These calculated values have been blurred a little, so none is exact

1. Si, zinc substitutional (ZnSi): approximate HSE06 hybrid DFT (0/1-) acceptor level above the valence band 0.37 eV
2. HfO2 (Pca21), Cu migration by the interstitial mechanism, polar orthorhombic, charge +2, unpaired electrons: 1: approximate HSE06 hybrid DFT migration energy (Em) parallel to [0 0 1] 2.23 eV
3. AlN, lithium–carbon defect pair (LiAl–CN): approximate HSE06 hybrid DFT (remark: C_N–Li_Al(+3) can rearrange into a lower defect; C_N–Li_Al can rearrange into a lower defect) binding energy of the complex (C_N^1+ + Li_Al^1+ + h⁺ → (C_N-Li_Al)^3+, positive = bound) 5.17 eV
4. α-Al2O3 (R-3c), Mg on Al's site next to a vacancy of Al: approximate HSE06 hybrid DFT (remark: Mg_Al–v_Al can rearrange into a lower defect; v_Al can rearrange into a lower defect) binding energy of the complex (Mg_Al^1- + V_Al^0 → (Mg_Al-V_Al)^1-, positive = bound) 0.29 eV
5. LaAlO3 (R-3c), C migration by the interstitial mechanism, rhombohedral, charge -2: approximate HSE06 hybrid DFT Em (3D) 2.63 eV
6. 4H-SiC, oxygen–aluminum defect pair (O_i–Al_Si): approximate HSE06 hybrid DFT binding energy of the complex (Al_Si^1- + O_i^2- → (Al_Si-O_i)^3-, positive = bound) -0.97 eV
7. HfZrO4 (Pc), silicon–silicon defect pair (SiHf–SiHf), chemically ordered alloy: approximate HSE06 hybrid DFT (remark: the host may rearrange around Si_Hf–Si_Hf(+2)) binding energy of the complex (Si_Hf^1+ + Si_Hf^1+ → (Si_Hf-Si_Hf)^2+, positive = bound) 0.63 eV
8. m-ZrO2, vacancy–aluminum defect pair (VO–AlZr): approximate HSE06 hybrid DFT (0/1-) acceptor level above the valence band 4.27 eV
9. rutile SnO2, gallium–gallium defect pair (GaSn–GaSn): approximate HSE06 hybrid DFT binding energy of the complex (Fermi energy at the conduction band edge, positive = bound) -0.38 eV
10. bixbyite Y2O3, zirconium–calcium defect pair (ZrY–CaY): approximate HSE06 hybrid DFT binding energy of the complex (Ca_Y^1- + Zr_Y^1- → (Ca_Y-Zr_Y)^2-, positive = bound) -0.04 eV
11. GaN, nitrogen–hydrogen defect pair (N_i–H_i): approximate HSE06 hybrid DFT (2+/1+) double donor level above the valence band 0.07 eV
12. fluorite CaF2, vacancy–vacancy defect pair (VF–VF): approximate HSE06 hybrid DFT binding energy of the complex (V_F^0 + V_F^1+ → (V_F-V_F)^1+, positive = bound) 0.07 eV
13. cubic ZnS, hydrogen–aluminum defect pair (H_i–Al_Zn): approximate HSE06 hybrid DFT binding energy of the complex (Al_Zn^1+ + H_i^1- → (Al_Zn-H_i)^0, positive = bound) 0.67 eV
14. β-Si3N4 (P63/m), vacancy of Si next to interstitial O: approximate HSE06 hybrid DFT (remark: v_Si–O_i(-4) may not be converged; v_Si–O_i can rearrange into a lower defect; v_Si can rearrange into a lower defect; the host may rearrange around O_i(-2)) binding energy of the complex (V_Si^2- + O_i^2- → (V_Si-O_i)^4-, positive = bound) 0.01 eV
15. zircon (ZrSiO4), yttrium–nitrogen defect pair (YZr–NO): approximate HSE06 hybrid DFT binding energy of the complex (Fermi energy at mid-gap, positive = bound) -0.35 eV
16. GaAs, nitrogen–copper defect pair (NAs–CuGa): approximate HSE06 hybrid DFT binding energy of the complex (neutral defects, positive = bound) 0.05 eV
17. 2H-WSe2 (P63/mmc), Cl on Se's site next to Cl on Se's site: approximate HSE06 hybrid DFT binding energy of the complex (Cl_Se^0 + Cl_Se^0 → (Cl_Se-Cl_Se)^0, positive = bound) 0.64 eV
18. quartz (SiO2) (P3_221), potassium–carbon defect pair (K_i–C_O): approximate HSE06 hybrid DFT (remark: C_O–K_i(+2) may not be converged) binding energy of the complex (C_O^1+ + K_i^1+ → (C_O-K_i)^2+, positive = bound) 0.44 eV
19. InP, silicon–nitrogen defect pair (SiIn–NP): approximate HSE06 hybrid DFT binding energy of the complex (N_P^0 + Si_In^1+ → (N_P-Si_In)^1+, positive = bound) 0 eV
20. beta-Ga2O3 (C2/m), carbon-for-oxygen substitution (CO): approximate HSE06 hybrid DFT (0/1-) acceptor level above the valence band 2.97 eV
21. wurtzite BeO, titanium hopping between interstitial positions, charge state +2, unpaired electrons: 2: approximate r2SCAN meta-GGA barrier to migration along the (0 0 1) plane 0.69 eV